Properties predicted by machine learning for real and hypothetical materials (not first-principles results):

ML-DFT (r2SCAN) run on Si₃N₃Ir₂ [No. 47] finished: interband ε2 (3 eV) = 6.50
ML-DFT (r2SCAN) run on Ba₆OAgIn [No. 149] finished: interband ε2 (3 eV) = 3.74
ML-DFT (r2SCAN) run on intermetallic Ca₃IrAl₂ [No. 123] finished: interband ε2 (3 eV) = 7.9
ML-DFT (r2SCAN) run on Hf₃V₂ZnAgIr₂ [No. 82] finished: interband ε2 (3 eV) = 16.5
ML-DFT (r2SCAN) run on scandium gallium nitride (Sc₂GaN₂) [No. 38] finished: interband ε2 (3 eV) = 7.60
ML-r2SCAN+rVV10 run on Rb2NiAl4Si2 [I4/mmm] finished: interband ε2 (3 eV) = 17.0
ML-DFT (r2SCAN) run on zirconium scandium copper germanide (ZrScCu₂Ge₄) [No. 99] finished: interband ε2 (3 eV) = 16.1
ML-DFT (r2SCAN) run on Cu3Si4Ni3Te4 [R-3m] finished: interband ε2 (3 eV) = 13.3
ML-DFT (r2SCAN) run on intermetallic Ca₂Ir₇Al₃ [No. 10] finished: interband ε2 (3 eV) = 11.6
ML-r2SCAN+rVV10 run on La₁₀As₄O₃ [No. 139] finished: interband ε2 (3 eV) = 7.20
ML-DFT (r2SCAN) run on ScV₃ReTcC₂ [No. 156] finished: interband ε2 (3 eV) = 21.5
ML-DFT (r2SCAN) run on calcium aluminum silicide (Ca₂AlSi₃) [No. 44] finished: interband ε2 (3 eV) = 12.7